{"compound": "SrSb3", "space_group": "C2/m", "method": "ML-r2SCAN+rVV10", "average interband dielectric loss factor ε″ over the 800–2500 nm band": 9.0}